Surrogate-model predictions for possibly hypothetical materials:

MgTe/Al0.5Ga0.5As0.3125Sb0.6875, pseudomorphic on InP(001)
functional: ML-HSE06 with spin–orbit coupling
remark: this method failed a lab check
band offset VBM(MgTe) − VBM(Al0.5Ga0.5As0.3125Sb0.6875): -1.1 eV

Ba2Y5Ca (Pbam, no. 55)
functional: ML-DFT (r2SCAN)
predicted band-gap energy: 0.0 eV

MgBr2 (magnesium bromide) (P42/nmc, no. 137)
functional: ML-r²SCAN+rVV10
shear modulus of elasticity: 9 GPa

Mo2GaN (P63/mmc, no. 194), interchange of one Ga atom and one Mo atom, charge: 0
functional: ML-DFT (r2SCAN)
energy cost of swapping two nearby atoms: 2.0 eV

SbO(PO4) (P212121), W on Sb's site
functional: ML-hybrid DFT (HSE06)
remark: further charges may be stable
trap level Et − Ev (+/0): 3.2 eV

film of AgMg(110) on Ta-ended Ta2N(10−11) (ε-Fe2N structure)
functional: ML-r²SCAN+rVV10
remark: this method failed a lab check
work of separation (WoS): 3.0 J m-2

amorphous Zr39Si41H20 at 2.855 g/cm³
functional: ML-r²SCAN+rVV10
remark: a learned potential made the glass
formation energy: -0.2 eV atom⁻¹

InMgP (Pnma), Mg and In on each other's sites, charge: 0
functional: ML-DFT (r2SCAN)
energy cost of swapping two nearby atoms: 0.8 eV